crystal; symmetry; case; theory; remark; formation energy ΔEf with the Fermi level at the center of the bandgap [eV]
Ag3VSe3S; R3m; F on the Se site (F_Se), optimal growth conditions for forming the defect; ML-r2SCAN+rVV10 with HSE06 band edges; further charges may be stable; 1.5